Surrogate-model predictions

{"formula": "zinc-blende GaP", "sg": "F-43m", "case": "1NN complex of the Ge-on-Ga substitution with one As atom in place of a host Ga atom", "xc": "estimated HSE06", "equilibrium binding energy at the valence band's top [eV]": -0.68}
{"formula": "BN", "sg": "F-43m", "case": "F on N's site next to interstitial O", "xc": "ML-HSE06", "association energy for F_N(0) + O_i(0) → F_N–O_i(0) [eV]": 5.25}
{"formula": "zincite (ZnO)", "case": "S_O-Sn_Zn complex", "xc": "ML-predicted HSE06", "binding energy (attraction positive) for S_O(0) + Sn_Zn(+2) → S_O–Sn_Zn(+2) [eV]": -0.03}
{"formula": "baddeleyite (ZrO2)", "case": "La_Zr-O_i pair", "xc": "estimated HSE06", "complex binding energy for total charge -3 [eV]": 0.16}
{"formula": "sapphire (Al2O3)", "case": "defect pair of a substitutional Y impurity at the Al site and the vanadium interstitial", "xc": "ML-HSE06", "binding energy Eb for Y_Al× + vanadium_i′ + e⁻ ⇌ (Y_Al–vanadium_i)′′ (positive means attraction) [eV]": 0.95}
{"formula": "4H-SiC", "case": "nearest-neighbor pair of a vacancy on the Si site and I substituting for Si", "xc": "ML-HSE06", "association energy for I_Si(+1) + v_Si(-1) → I_Si–v_Si(0) [eV]": 2.26}
{"formula": "ferroelectric orthorhombic HfO2", "case": "Si on O's site next to interstitial F", "xc": "ML-estimated HSE06", "binding energy for Si_O(-2) + F_i(-1) → Si_O–F_i(-3) [eV]": 0.36}
{"formula": "β-Ga2O3", "case": "Sc occupying one Ga site as a nearest neighbour of a vacancy left by a missing O atom", "xc": "ML-estimated HSE06", "binding energy (positive if they attract) (Fermi level at mid-gap) [eV]": -0.09}
{"formula": "CuAu-type InGaAs2", "case": "complex of Na occupying one In site and the Na_i defect at nearest-neighbour separation, an ordered alloy", "xc": "ML-estimated HSE06", "binding energy of the pair in charge state -1 [eV]": 0.8}
{"formula": "CaF2", "sg": "Fm-3m", "case": "carbon in place of one calcium atom paired with an extra, interstitial oxygen atom", "xc": "estimated HSE06", "complex binding energy for total charge +3 [eV]": 0.23}
{"formula": "crystalline InGaZnO4, with Ga and Zn ordered in rows", "case": "single Y atom replacing Zn immediately neighbouring the K_i defect", "xc": "ML-predicted HSE06", "charge-neutral pair binding energy [eV]": -0.26}
{"formula": "rhombohedral perovskite LaAlO3", "case": "Be occupying one Al site paired with an interstitial F atom at nearest-neighbour distance", "xc": "ML-HSE06", "binding energy with the Fermi level at mid-gap [eV]": 0.13}
{"formula": "wurtzite GaN", "sg": "P63mc", "case": "complex of boron on the gallium site and a C_i interstitial", "xc": "estimated HSE06", "binding energy (positive if they attract) (Fermi level at the conduction band's bottom) [eV]": 1.58}
{"formula": "rutile GeO2", "case": "C on Ge's site next to Mg on Ge's site", "xc": "surrogate HSE06", "binding energy (positive if they attract) (C_Ge(+1) + Mg_Ge(0) → C_Ge–Mg_Ge(+1)) [eV]": 1.4}
{"formula": "α-quartz SiO2", "case": "silver atom occupying a silicon site next to fluorine at an oxygen site", "xc": "ML-predicted HSE06", "pair binding energy at total charge -1 [eV]": 4.16}
{"formula": "zinc-blende GaSb", "sg": "F-43m", "case": "F on Sb's site next to interstitial N", "xc": "ML-HSE06", "binding energy (attraction positive) for F_Sb(0) + N_i(-1) → F_Sb–N_i(-1) [eV]": 1.19}
{"formula": "diamond", "case": "Ni interstitial next to one N atom in place of a host C atom", "xc": "ML-estimated HSE06", "energy lowering upon pairing, N_C(-1) + Ni_i(-1) → N_C–Ni_i(-2) [eV]": 1.68}
{"formula": "SiGe, ordered as zinc blende (the real alloy is random)", "case": "Ag_Si-Ru_Si complex", "xc": "estimated HSE06", "neutral binding energy [eV]": 0.82}
{"formula": "β-Si3N4", "case": "In in place of one Si atom next to Nb substituting for Si", "xc": "estimated HSE06", "reaction energy gain for In_Si(0) + Nb_Si(+1) → In_Si–Nb_Si(+1) [eV]": 0.26}
{"formula": "wurtzite AlN", "case": "N on Al's site next to interstitial H", "xc": "ML-estimated HSE06", "neutral binding energy [eV]": 4.01}
{"formula": "HfSiO4", "sg": "I41/amd", "case": "In replacing a Hf atom next to Nb at a Hf site", "xc": "ML-estimated HSE06", "binding energy (positive if they attract) (Fermi level at the conduction band's bottom) [eV]": -0.72}
{"formula": "rutile SnO2", "case": "P_O-Si_Sn pair", "xc": "ML-predicted HSE06", "complex binding energy with E_F at mid-gap [eV]": 2.03}
{"formula": "rock-salt MgO", "case": "Ga atom occupying a Mg site paired with P at an O site", "xc": "ML-estimated HSE06", "binding energy (attraction positive) for Ga_Mg(+1) + P_O(0) → Ga_Mg–P_O(+1) [eV]": 0.67}
{"formula": "zinc-blende CdTe", "sg": "F-43m", "case": "C on Te's site next to Hf on Cd's site", "xc": "ML-estimated HSE06", "equilibrium binding energy at the valence band's top [eV]": 0.56}
{"formula": "anatase TiO2", "sg": "I41/amd", "case": "Hf on Ti's site next to interstitial Ti", "xc": "ML-estimated HSE06", "Fermi-level-dependent binding energy at the host's own trapped hole's level [eV]": 0.07}
{"formula": "zinc-blende ZnTe", "case": "complex of substitutional Cl on the Te sublattice and an extra, interstitial K atom", "xc": "ML-estimated HSE06", "energy gain upon Cl_Te(-1) + K_i(+1) → Cl_Te–K_i(0) [eV]": 0.66}
{"formula": "bulk 2H-MoS2", "case": "Se substituting for S as a nearest neighbour of Mg on the Mo sublattice", "xc": "ML-predicted HSE06", "stabilization energy of the pair in Mg_Mo(-3) + Se_S(0) → Mg_Mo–Se_S(-3) [eV]": 0.01}
{"formula": "sinoite (Si2N2O)", "case": "Ge_Si substitutional defect adjacent to Re substituting for Si", "xc": "ML-HSE06", "association energy for Ge_Si(0) + Re_Si(+1) → Ge_Si–Re_Si(+1) [eV]": 0.15}
{"formula": "cubic In2O3", "case": "Ga-on-O substitution complexed with a vanadium interstitial", "xc": "ML-predicted hybrid DFT (HSE06)", "binding energy (positive if they attract) (Ga_O(-1) + vanadium_i(+1) → Ga_O–vanadium_i(0)) [eV]": 1.49}
{"formula": "zinc-blende GaAs", "case": "Ba on Ga's site next to N on As's site", "xc": "ML-predicted HSE06", "binding energy of the pair in charge state 0 [eV]": 1.02}
{"formula": "zircon, ZrSiO4", "case": "Sr replacing a Si atom paired with a vacancy on the Si site", "xc": "ML-predicted HSE06", "E_B (neutral) [eV]": 2.79}
{"formula": "wurtzite BeO", "case": "substitutional Si on the Be site and Ti at a site normally held by Be on neighbouring sites", "xc": "ML-HSE06", "binding energy evaluated at the conduction band's bottom [eV]": 0.19}